These calculated values have been blurred a little, so none is exact.

The approximate HSE06 with spin–orbit coupling valence band offset of Hg0.5Cd0.5Te with respect to MgTe for the HgCdTe (50% Hg)/MgTe heterojunction, coherently strained to (110)-oriented CdTe is about 0.92 eV.
What does approximate DFT-HSE06 give for the metastable trap depth E_c − E_t (+/0) of a zirconium–hydrogen defect pair (Zr_Y–H_i) in cubic yttrium sesquioxide (#206)? about 4.1 eV.
For the Φ_Bn for a film of V2AlC (0001) (P63/mmc) on Rb3AuO (110) (Pm-3m) (remark: this method failed a lab check: a barrier's change between two metals on one substrate), the approximate r2SCAN+rVV10 with HSE06 band edges value is 0.8 eV.
Applied to Li on Ga's site next to interstitial Li in wurtzite GaN (P63mc), approximate DFT-r2SCAN gives the binding energy E_b (> 0 is attractive) for (Li_Ga-Li_i)[0] from Li_Ga[-] + Li_i[+] as about 1.44 eV.
Modelling B on C's site next to O on C's site in C (Fd-3m) with approximate DFT-HSE06, one finds that the binding energy E_b (> 0 is attractive) for Fermi level at the conduction band minimum is about 0.7 eV.
The predicted ΔΦ_Bn for substitutional In on Si site 2 (2 Ge and 2 Si neighbors) in layer 3 of the a-Ti0.50(Si,Ge)0.50/Si0.5Ge0.5 interface (sample 9), using approximate r2SCAN (VASP, relaxed, k points: 6, spin orbit: False), is about 0.53 eV.
Method: approximate r2SCAN+rVV10; property: work of separation W_sep; structure: Pt(001) on Mg2SiO4(100) (olivine structure) (remark: this method failed a lab check: a work of adhesion's change between two substrates); value: 1.29 J/m2.
Note on Te in place of As at the interface of AlAs on GaAs(001) (1.56×10¹⁴ per cm²): E(solute at interface) − E(solute in bulk GaAs) with approximate DFT-HSE06 is 0.03 eV.
In approximate r2SCAN+rVV10 with HSE06 band edges, the valence band offset of GeTe with respect to CuInTe2 associated with GeTe (11-20) (R3m)/CuInTe2 (001) (I-42d) is about 0.55 eV.
For a system consisting of aluminum substituted for silicon at site 5 (next to 1 Ti and 4 Si) in atomic layer 1 of wide sample 6 of an amorphous Ti0.50Si0.50 contact on silicon, the approximate r2SCAN (Ansatz, on VASP's structure) energy of segregation from the bulk is -1.2 eV.
Based on approximate r2SCAN (Ansatz, relaxing), the segregation energy normalised per defect for the (110) twist grain boundary (Σ = 3) of Cu with its lattice site of large atomic volume left vacant is estimated at 0.22 eV.
For Mg on Al's site in rhombohedral LaAlO3 (R-3c), approximate DFT-HSE06 gives the trap depth E_c − E_t (0/-) as 4.93 eV.
Note that the approximate r2SCAN+rVV10 with HSE06 band edges valence band offset of Cu2CdGeSe4 with respect to InPS4 for I-42m Cu2CdGeSe4(001) on I-4 InPS4(100) is 2.37 eV.
The table lists the approximate r2SCAN+rVV10 work of separation W_sep for CuZn (110)/LaAlO3 (11−20) (remark: this method failed a lab check: a work of adhesion's change between two substrates) as 0.8 J/m2.
If approximate DFT-HSE06 is used for a nitrogen–nitrogen defect pair (NS–NS) in 2H-moly disulfide (#194), the resulting binding energy E_b (> 0 is attractive) for neutral pair from neutral constituents is about 0.7 eV.
Approximate r2SCAN+rVV10 with HSE06 band edges | NdSe2 (100) (P21/c)/PrN (100) (Fm-3m) (remark: 4f levels left out) | valence band offset of NdSe2 with respect to PrN | about 0.09 eV
If you need the E_mig within the (0 0 1) plane for interstitial fluorine (F_i) diffusion in WS2 (tungsten(IV) sulfide) (#194, bulk 2H, 1- charge state) (remark: r2SCAN's barrier changed by -0.12 eV from the smaller supercell to the larger, so it may not be converged in the cell's size), approximate DFT-r2SCAN gives 0.93 eV.
